melt-quenched amorphous (La2O3)0.316(WO3)0.592(HfO2)0.092 by ML-r²SCAN+rVV10 (remark: a learned potential made the glass) → E 57 GPa
melt-quenched amorphous (ZnO)0.749(In2O3)0.14(SiO2)0.082(Al2O3)0.029 by ML-r²SCAN+rVV10 (remark: a learned potential made the glass) → E 96 GPa
melt-quenched amorphous (HfO2)0.601(Al2O3)0.248(Sc2O3)0.059(ZrO2)0.092 by ML-r²SCAN+rVV10 (remark: a learned potential made the glass) → E 151 GPa
melt-quenched amorphous (ZnO)0.63(SnO2)0.19(MgO)0.18 by ML-r²SCAN+rVV10 (remark: a learned potential made the glass) → E 108 GPa
melt-quenched amorphous (SiO2)0.83(MgO)0.17 by ML-r²SCAN+rVV10 (remark: a learned potential made the glass) → E 72 GPa
melt-quenched amorphous Hf0.51Y0.3W0.19O0.816N0.816 by ML-r²SCAN+rVV10 (remark: a learned potential made the glass) → E 132 GPa
melt-quenched amorphous Y0.74Zr0.15Si0.11O1.247N0.255 by ML-r²SCAN+rVV10 (remark: a learned potential made the glass) → E 113 GPa
amorphous Cu37Ta24Hf21La18 oxide by ML-r²SCAN+rVV10 (remark: a learned potential made the glass) → E 97 GPa
melt-quenched amorphous (HfO2)0.478(TiO2)0.326(Al2O3)0.087(SiO2)0.109 by ML-r²SCAN+rVV10 (remark: a learned potential made the glass) → E 131 GPa
amorphous C98B2 at 2.781 g/cm³ by ML-r²SCAN+rVV10 (remark: a learned potential made the glass) → E 520 GPa
melt-quenched amorphous Ni87N13 (at.%) by ML-r2SCAN meta-GGA (remark: a learned potential made the glass; the modulus is about 15% above a fully relaxed glass's) → E 121 GPa
amorphous Si15Te85 by ML-r²SCAN+rVV10 (remark: a learned potential made the glass) → E 18 GPa
amorphous Ge42As20Se38 by ML-r²SCAN+rVV10 (remark: a learned potential made the glass) → E 33 GPa
melt-quenched amorphous (Ta2O5)0.25(HfO2)0.485(La2O3)0.205(Nb2O5)0.061 by ML-r²SCAN+rVV10 (remark: a learned potential made the glass) → E 101 GPa
melt-quenched amorphous Si18Sb56Te26 (at.%) by ML-r²SCAN+rVV10 (remark: a learned potential made the glass) → E 30 GPa
melt-quenched amorphous Fe58Al13H29 (at.%, 1.973 g/cm3) by ML-r²SCAN+rVV10 (remark: a learned potential made the glass) → E 134 GPa
amorphous C75Si12H11N2 at 2.111 g/cm³ by ML-r²SCAN+rVV10 (remark: a learned potential made the glass) → E 179 GPa
a-Cu62Ta35Si3 (at.%) by ML-r2SCAN meta-GGA (remark: a learned potential made the glass; the modulus is about 15% above a fully relaxed glass's) → E 121 GPa
melt-quenched amorphous Se15S85 (at.%) by ML-r²SCAN+rVV10 (remark: a learned potential made the glass) → E 11 GPa
melt-quenched amorphous Al10As29Se61 (at.%) by ML-r²SCAN+rVV10 (remark: a learned potential made the glass) → E 18 GPa
amorphous Si37Zn34Zr17Al12 oxide by ML-r²SCAN+rVV10 (remark: a learned potential made the glass) → E 91 GPa
melt-quenched amorphous (Al2O3)0.307(B2O3)0.268(HfO2)0.425 by ML-r²SCAN+rVV10 (remark: a learned potential made the glass) → E 115 GPa
melt-quenched amorphous As43Te35S22 (at.%) by ML-r²SCAN+rVV10 (remark: a learned potential made the glass) → E 18 GPa
melt-quenched amorphous Sn66Zr11Ge18Se5 (at.%) by ML-r²SCAN+rVV10 (remark: a learned potential made the glass) → E 52 GPa